Estimates, from a fitted model

# ML-estimated hardness [GPa]; ML-estimated thermal conductivity [W/mK]; ML-estimated bulk modulus [GPa]; ML-estimated Young's modulus [gigapascals]; ML-estimated formation enthalpy [eV/at.]
Bi2Ru (Pa-3), 2.6 2.8 93 105 0.08
Zn0.388Cu0.582Ir1.99As0.02O4, 10 6.7 207 146 -0.9
SmBaTe3O, 2.5 1.7 43.0 57 -1.9
Te4Pt5, 3.9 18 114 117 -0.31
RuCu, 2.4 48 210 231 0.17
PbFe3, 2.9 9 93 111 0.17
orthorhombic Ag2Si2O5 (Ccc2), 4.7 1.6 70 66 -2.1
Mg2Si0.72Ge0.28, 5.4 4.0 54 108 -0.27
Co1.9Cr0.1FeGe, 6.1 42 212 201 -0.19
Nb0.45V0.55C, 31 35 290 485 -0.63
GeC (germanium carbide), 24 536 198 368 0.12
ScIr3, 3.5 38 248 316 -0.62
hexagonal Ti2SCr (P6_3/mmc), 6.1 6.0 148 214 -0.78
cubic Pd2FeAl (Fm-3m), 3.1 42 163 130 -0.55
Ir0.744Tb0.186Pt0.03Cu0.01Te1.98S0.04Bi0.01 (P-3m1), 2.7 1.4 74 89 -0.47
Ti2Hf, 2.8 18 103 116 -0.03